These calculated values have been blurred a little, so none is exact

| Compound | System | Method | Complex binding energy for total charge +1 [eV] |
|---|---|---|---|
| ferroelectric orthorhombic HfO2 | Y_Hf-H_i complex | approximate HSE06 | 0.74 |